Learned estimates of DFT results for materials that may not exist:

compound & space group & case & functional & remark & result \\
\hline
non-crystalline Mg0.42B0.41Zr0.17O1.375 & - & - & ML-r2SCAN with HSE06's shift & a learned potential made the glass; this method failed a lab check & predicted optical gap E_opt from Tauc extrapolation 5.72 eV \\
Ir1 Ni1 Sc1 Ti1 & F-43m & - & ML-r²SCAN & - & predicted VBM–CBM gap 0.00 eV \\
In7SnV8O28 & C2 & - & ML-r2SCAN+U & - & hole effective mass 8.8 m₀ \\
Bi1 P2 S3 Sc6 & C2/m & - & ML-r2SCAN+rVV10 & - & bulk modulus 95 GPa \\
monolayer BiOBr on Cu(100) & - & - & ML-r2SCAN+rVV10 & - & energy per unit area to separate the interface into unrelaxed slabs 0.50 J/m^2 \\
As2 O9 Si3 & P63/m & temperature: 300 & ML-r²SCAN & - & average lattice thermal conductivity κL at 300 K without isotope scattering (Boltzmann transport equation, r2SCAN) 2.95 W m⁻¹ K⁻¹ \\
Br4 Te1 Tl2 & I4/mmm & - & ML-HSEsol & - & εs 20.9 \\
(40-1) Al1 Ba1 Bi1 O6 Ti1 surface & Cm & - & ML-r²SCAN & - & surface energy σ 0.99 J/m^2 \\